Compound, Method, Remark, Ev(AgNbO₃) - Ev(AgTaO₃) [eV]
AgNbO₃/AgTaO₃ on a (001) SrHf₀.₂₅Ti₀.₇₅O₃ substrate, an ML model of a dielectric-dependent hybrid with spin–orbit coupling, this method failed a lab check, 0.26